Estimated by a model fitted to DFT

C2/m AlNbO4(110) on F-43m CuCl(110); estimated r²SCAN+rVV10; W_sep 0.55 J m-2
Fm-3m Co(100) on Fm-3m PbSe(110); estimated r²SCAN+rVV10 (remark: this method failed a lab check: work of separation); W_sep 1.79 J m-2
R-3m HgIn(10-14) on I4/mcm Cr5B3(112); estimated r²SCAN+rVV10; W_sep 2.7 J m-2
α-W(110)/BeO(11-20) junction; estimated r²SCAN+rVV10 (remark: this method failed a lab check: work of separation); W_sep 1.23 J m-2